Estimates, from a fitted model

# ML-estimated E_g [electronvolts]; ML-estimated shear modulus [gigapascals]; ML-estimated static dielectric constant; ML-estimated Debye temperature [kelvins]
Rb3Sb2F9 = 5.13 10 8.4 195
BaNb2V2O11 (R-3m) = 2.15 38 26.7 376
cubic Ba0.58Ca0.42TiO3 (Pm-3m, #221) = 3.32 100 591 506
Co0.28Ni0.72TiO3 = 2.28 79 20.7 585
LiSb0.8As0.2Se2 = 0.89 14 39.6 201
monoclinic Ga0.12Al1.88Se3 (Cc, #9) = 3.04 22 8.8 264
YSc0.97Lu0.03O3 = 5.90 90 23.6 588
Ba0.78Sr0.22Si2 = 1.22 30 17.8 312
BaCu0.8Ag1.2SiSe4 = 2.20 19 10.9 200
As2S1.8O1.2 = 2.63 11 10.2 208
Ca2InReO6 = 1.05 65 18.0 460
Sr5Sb3NbO15 = 4.08 66 20.4 451
BrP2 = 2.11 9 7.1 189
Be3LaSb3 = 0.18 41 21.7 312
Fe2Yb3CsSe8 = 0.72 17 14.5 178
Zn0.25Mg0.75SiAs2 = 1.88 32 11.1 321
Mn0.8Zn0.2GeO2 = 2.55 35 14.7 370
Na3SmAs2S8 = 2.24 12 10.7 227
Mg5SrSb4 = 0.97 23 18.1 266
SiLi2ZnSe4 = 3.08 18 8.0 261
Rb3Sb1.75Bi0.25Cl9 = 2.73 7.7 12.6 164
GdPr2O4Br = 4.45 41 16.2 304
SeF = 3.23 6.2 5.8 148
Cs2Ni0.4Mg0.6O2 = 2.35 13 10.3 185